However they are worded, all statements below give machine-learned estimates of the named method's results, not calculations or measurements. Some random noise has been added.

For the aluminum-chlorine pair (Al_Sn–Cl_i) in cassiterite (tin dioxide), ML-predicted HSE06 gives the binding energy (positive if they attract) (between neutral defects) as 1.98 eV.
For the relaxed adhesion energy (work per area to split the interface, minimized over which surface keeps the impurity) for K(110) on Ta-terminated TaN(0001) (tungsten carbide type) with 1.0e15 B atoms per square centimetre between them (remark: not checked against measurements), the ML-predicted r2SCAN value is about 1.6 J m-2.
ML-predicted HSE06 | H at the Si position complexed with a Li interstitial in zinc-blende Si0.5Ge0.5 (F-43m, no. 216, ordered alloy structure) | binding energy (positive if they attract) (between neutral defects) | 1.9 eV
[ML-predicted r2SCAN] The interfacial segregation energy (energy at the preferred interface site, taking the semiconductor interior as zero) for Te on the Ge sublattice at the boundary between Ge(111) and a film of Cr₃Ge (remark: an idealized interface) is -2.2 eV.
Question: For Co at an interstitial site added to the dopant-decorated vacancy B2V in diamond-cubic Ge (Fd-3m) (remark: all defects neutral), what is the interstitial-to-cluster binding energy in ML-predicted HSE06? Answer: about 3.66 eV.
According to ML-predicted HSE06, the pair binding energy (positive means attraction) for neutral defects for the Si_Ge–Sb_Ge center in Ge equals 0.4 eV.
Entry for O-site N next to O-site F in anatase (titanium dioxide): ML-predicted HSE06 binding energy (positive if they attract) (between neutral defects) = 2.6 eV.
Property: binding energy (positive if they attract) (between neutral defects); system: a gold–oxygen defect pair (Au$_{Ge}$–O$_{Ge}$) in Ge (germanium); ML-predicted HSE06 value: 1.36 eV.
If ML-predicted r2SCAN is used for Rh(111) in contact with O-terminated delafossite-structured PdCoO₂(0001) across an interface containing 8.3 atoms of N per square nanometre (remark: not checked against measurements), the resulting film-substrate work of separation (including relaxation, with the impurity remaining on the surface where it is more stable) is 1.6 J m-2.
What does ML-predicted HSE06 give for the Eb (energy released on pairing) for neutral defects of a Be–Pt defect pair (Be_Ge–Pt_Ge) in zinc-blende Si0.5Ge0.5 (atomically ordered alloy)? 0.03 eV.
If you need the minimum segregation energy (interface minus semiconductor interior, at the most favourable site) for the Hf_i defect at the interface that Si(111) forms with Pb (remark: an idealized interface), ML-predicted r2SCAN gives -2.0 eV.
